Surrogate-model predictions

Q: What does ML-predicted HSE06 give for the Zn_Zr substitutional defect and a single Hf atom replacing Zr side by side in monoclinic ZrO2 (space group P21/c)?
A: The defect-pair binding energy for Hf_Zr(0) + Zn_Zr(0) → Hf_Zr–Zn_Zr(0) is 0.07 eV.

Task: estimate the ML-estimated HSE06 result for the Ga_Si-N_i complex in 4H-SiC.
Answer: complex binding energy, Ga_Si(-1) + N_i(0) → Ga_Si–N_i(-1) 0.07 eV

Task: estimate the ML-HSE06 result for a complex of Ca in place of one Zr atom and a Cr atom at an interstitial site in ZrSiO4 (space group I41/amd).
Answer: binding energy for Ca_Zr(-1) + Cr_i(+3) → Ca_Zr–Cr_i(+2) 2.35 eV

Q: What does surrogate HSE06 give for a nearest-neighbor pair of Zn in place of one Si atom and an In atom occupying a Si site in Si-I?
A: The binding energy evaluated at mid-gap is 0.84 eV.

Q: What does ML-predicted HSE06 give for substitutional Zr on the Al site directly beside Ga substituting for Al in θ-Al2O3?
A: The energy released by the reaction Ga_Al(0) + Zr_Al(+1) → Ga_Al–Zr_Al(+1) is 0.02 eV.

Q: What does surrogate HSE06 give for C on N's site next to Fe on Al's site in wurtzite AlN?
A: The binding energy when E_F lies at the valence band's top is 1.23 eV.

Task: estimate the surrogate HSE06 result for Mo on In's site next to Nb on In's site in bixbyite In2O3.
Answer: pair binding energy for a Fermi level at mid-gap -1.52 eV

Task: estimate the ML-estimated HSE06 result for Lu at a site normally held by Hf next to Y on the Hf sublattice in polar orthorhombic HfO2.
Answer: pair binding energy for a Fermi level at the conduction band's bottom -0.16 eV

Task: estimate the estimated HSE06 result for a complex of Re replacing an In atom and Zn substituting for Ga in InGaZnO4 (space group P2/m) (an ordered alloy).
Answer: binding energy at E_F = mid-gap 0.95 eV

Task: estimate the surrogate HSE06 result for the nearest-neighbour configuration of Si on the O sublattice and a single F interstitial in alpha-quartz SiO2 (space group P3221).
Answer: binding energy of the complex formed via Si_O(-2) + F_i(-1) → Si_O–F_i(-3) -0.22 eV

Task: estimate the ML-estimated HSE06 result for an extra, interstitial Ni atom beside a Ni_i interstitial in β-Ga2O3.
Answer: charge-neutral pair binding energy 0.36 eV

Task: estimate the estimated HSE06 result for Ge on Ga's site next to interstitial Ga in wurtzite GaN.
Answer: reaction energy gain for Ge_Ga(+1) + Ga_i(+1) + 2 e⁻ → Ge_Ga–Ga_i(0) 0.37 eV

Task: estimate the surrogate HSE06 result for a Na_i interstitial beside Te on the As site in cubic GaAs.
Answer: energy released by the reaction Te_As(+1) + Na_i(+1) + 2 e⁻ → Te_As–Na_i(0) -0.14 eV

Q: What does ML-estimated HSE06 give for a single Mg atom replacing La paired with the P_La substitutional defect at nearest-neighbour distance in hexagonal La2O3 (space group P-3m1)?
A: The fixed-charge binding energy (q = +3) is 0.59 eV.

Task: estimate the ML-HSE06 result for P on Sn's site next to Zr on Sn's site in rutile SnO2.
Answer: binding energy (Fermi level at mid-gap) 0.26 eV

Q: What does ML-predicted HSE06 give for the Si_C substitutional defect immediately neighbouring the Sb-on-C substitution in diamond (C)?
A: The binding energy for Sb_C(+1) + Si_C(0) + 2 e⁻ → Sb_C–Si_C(-1) is -2.01 eV.

Q: What does ML-HSE06 give for an Al atom occupying a Hf site next to an Al_Si substitution in HfSiO4 (space group I41/amd)?
A: The reaction energy gain for Al_Hf(0) + Al_Si(-1) → Al_Hf–Al_Si(-1) is 0.47 eV.

Q: What does ML-estimated HSE06 give for a Ga atom occupying a Ge site next to Zr replacing a Ge atom in quartz-type GeO2?
A: The binding energy when E_F lies at mid-gap is 0 eV.

Q: What does ML-predicted HSE06 give for a nearest-neighbor pair of P at a La site and Cl in place of one O atom in rhombohedral LaAlO3 (space group R-3c)?
A: The defect-pair binding energy for Cl_O(+1) + P_La(-2) → Cl_O–P_La(-1) is 1.23 eV.

Task: estimate the ML-estimated HSE06 result for C on Si's site next to Sn on Si's site in β-Si3N4.
Answer: neutral complex dissociation energy 0.45 eV

Task: estimate the ML-HSE06 result for Na at an interstitial site in the first coordination shell of Ge at a site normally held by Hf in Hf0.5Zr0.5O2 in hafnia's polar orthorhombic form, with Hf and Zr in alternate (001) planes.
Answer: charge-conserving binding energy for Ge_Hf(-2) + Na_i(+1) → Ge_Hf–Na_i(-1) 0.84 eV

Task: estimate the estimated HSE06 result for the 1NN complex of Zn at a site normally held by Mo with substitutional Se on the S site in 2H-MoS2.
Answer: binding energy (positive if they attract) (Fermi level at mid-gap) 0.05 eV

Q: What does ML-estimated HSE06 give for Na at an interstitial site directly beside Ni on the B sublattice in zinc-blende BN?
A: The neutral-state association energy is 5.28 eV.

Task: estimate the ML-HSE06 result for a defect pair of a Cu interstitial defect and a vanadium interstitial defect in alpha-SnO.
Answer: binding energy (positive if they attract) (Cu_i(+1) + vanadium_i(+2) → Cu_i–vanadium_i(+3)) -0.15 eV